Rough figures, taken from calculations and perturbed at random.

As for the Sb_Si-Si_i associate in Si (remark: Sb_Si–Si_i(+1) is lower with its parts further apart), the binding energy (positive if they attract) (Sb_Si(+1) + Si_i(0) → Sb_Si–Si_i(+1)) with approximate DFT-HSE06 comes out at -0.06 eV.
What does approximate DFT-HSE06 give for the binding energy (positive if they attract) (Fermi level at the valence band's top) of the Sc_Si-Si_C associate in 4H-SiC (remark: Sc_Si–Si_C(+4) may not be converged)? about 3.45 eV.
For reference, the approximate DFT-HSE06 binding energy (positive if they attract) (Fermi level at mid-gap) for the Ga_Sb-Zn_Ga associate in GaSb is about -0.1 eV.
Method: approximate DFT-HSE06; property: binding energy (positive if they attract) (Fermi level at the host's own trapped hole's level); structure: the Ca_Ga-In_Ga associate in β-Ga2O3; value: 0.46 eV.
With approximate PBE0, the binding energy (positive if they attract) (Mg_Hf(+1) + Y_Hf(0) → Mg_Hf–Y_Hf(+1)) for the Mg_Hf-Y_Hf associate in monoclinic HfO2 (P21/c) (remark: the host may rearrange around Mg_Hf–Y_Hf(+1); the host may rearrange around Mg_Hf(+1)) is about 1.01 eV.
If you need the binding energy (positive if they attract) (Fermi level at the valence band's top) for In on Ga's site next to a vacancy of Ga in wurtzite GaN (P63mc) (remark: In_Ga–v_Ga(+1) can rearrange into a lower defect; In_Ga–v_Ga can rearrange into a lower defect), approximate DFT-HSE06 gives -0.25 eV.
Note on the Al_Ge-As_Ge associate in rutile GeO2: binding energy (positive if they attract) (Al_Ge(-1) + As_Ge(+1) → Al_Ge–As_Ge(0)) with approximate DFT-r2SCAN is about 0.6 eV.
Q: What is the approximate DFT-r2SCAN binding energy (positive if they attract) (Sb_Si(+1) + F_i(+1) → Sb_Si–F_i(+2)) for the Sb_Si-F_i associate in Si? A: about -0.8 eV.
Modelling B on Si's site next to interstitial F in 4H-SiC (P63mc) (remark: B_Si–F_i can rearrange into a lower defect) with approximate DFT-HSE06, one finds that the binding energy (positive if they attract) (Fermi level at the conduction band's bottom) is -0.22 eV.
Density functional theory with approximate DFT-r2SCAN puts the binding energy (positive if they attract) (Sc_Al(0) + N_i(+1) → Sc_Al–N_i(+1)) for the Sc_Al-N_i associate in AlN at -0.1 eV.
The binding energy (positive if they attract) (Fermi level at mid-gap) obtained with approximate DFT-HSE06 for the N_Se-Ta_W associate in 2H-WSe2 is about -0.1 eV.
Approximate DFT-r2SCAN predicts the binding energy (positive if they attract) (N_O(+3) + v_Al(-2) → N_O–v_Al(+1)) for the N_O-v_Al associate in rhombohedral LaAlO3 to be 5.02 eV.
For Al on Zr's site next to C on O's site in HfZrO4 (Pc, an ordered alloy), the approximate PBE0 binding energy (positive if they attract) (Al_Zr(-1) + C_O(-2) → Al_Zr–C_O(-3)) is about -0.02 eV.
In approximate DFT-r2SCAN, the binding energy (positive if they attract) (Y_Al(0) + Y_Al(+1) → Y_Al–Y_Al(+1)) associated with the Y_Al-Y_Al associate in AlN is 0.2 eV.
The short answer is that the approximate DFT-r2SCAN binding energy (positive if they attract) (Al_Ti(-1) + Y_Ti(-1) → Al_Ti–Y_Ti(-2)) for the Al_Ti-Y_Ti associate in anatase TiO2 (I41/amd) is 0.09 eV.
Note that the approximate DFT-HSE06 binding energy (positive if they attract) (C_O(+6) + S_O(0) → C_O–S_O(+6)) for C on O's site next to S on O's site in monoclinic HfO2 (P21/c) (remark: C_O–S_O(+6) may not be converged; the host may rearrange around C_O(+6); C_O(+6) may not be converged; a level of C_O–S_O may be missing) is about 1.7 eV.
For the Bi_Ge-Sn_Ge associate in Ge, the binding energy (positive if they attract) (Fermi level at the conduction band's bottom) at the approximate DFT-HSE06 level of theory is about -0.11 eV.
For the Si_Ga-H_i associate in β-Ga2O3, the approximate PBE0 binding energy (positive if they attract) (Si_Ga(+1) + H_i(+1) → Si_Ga–H_i(+2)) is about -0.25 eV.
